Task: estimate the ML-HSE06 result for Ba2CuZnBi2F14 in C2/c.
Answer: predicted band gap 4.90 eV